Ni(001) on MgWO4(−111) (wolframite structure) | ML-r2SCAN+rVV10 with HSE06 band edges | Schottky barrier height for electrons 0.9 eV
amorphous As63Ge8Se29 | ML-DFT (r2SCAN) (remark: a learned potential made the glass) | low-frequency dielectric constant 13